Approximate values from a learned model for possibly hypothetical materials (not calculations):

- AgMg2AlS4 (I-42m), neutral Ag vacancy, Ag-rich: ML-r²SCAN defect formation energy without geometry optimisation 1.87 eV
- CaAl3Co4O12 (Im-3, no. 204), neutral V_Ca, Ca-rich: ML-r2SCAN+U defect formation energy without geometry optimisation 9.9 eV
- Fe3Zr (Fm-3m, no. 225), neutral V_Fe, Fe-rich: ML-r²SCAN defect formation energy without geometry optimisation 1.58 eV
- La3AlWO6S3 (P6_3/m, no. 176), neutral V_O, O-rich: ML-r²SCAN defect formation energy without geometry optimisation 5.9 eV
- Ti8Al2Si6N3 (P3m1, no. 156), neutral V_Ti, Ti-rich: ML-r²SCAN defect formation energy without geometry optimisation 3.48 eV
- LiPt3 (I4/mmm, no. 139), neutral V_Li, Li-rich: ML-r²SCAN defect formation energy without geometry optimisation 2.24 eV
- B5VN6 (C2/m, no. 12), neutral Vac_N, N-rich: ML-r²SCAN defect formation energy without geometry optimisation 5.6 eV
- RaGe2S5 (Cmce, no. 64), neutral V_Ra, Ra-rich: ML-r²SCAN defect formation energy without geometry optimisation 7.7 eV
- YMgTl (P6_3/mmc, no. 194), neutral V_Tl, Tl-rich: ML-r²SCAN defect formation energy without geometry optimisation 2.43 eV
- Li2PtTe3 (C2/m, no. 12), neutral V_Te, Te-rich: ML-r²SCAN defect formation energy without geometry optimisation 1.92 eV
- AgPr2(TiN2)2F3 (Cmm2, no. 35), neutral V_F, F-rich: ML-r²SCAN defect formation energy without geometry optimisation 5.7 eV
- BeS (R-3m, no. 166), neutral V_S, S-rich: ML-r2SCAN+rVV10 defect formation energy without geometry optimisation 5.2 eV